Estimates for ideal, clean interfaces

Task: estimate the ML-r2SCAN+rVV10 result for Mo<sub>3</sub>Si(111) on top of NaYS<sub>2</sub>(0001) (remark: this method failed a lab check: work of separation).
Answer: work of separation 1.2 J/m²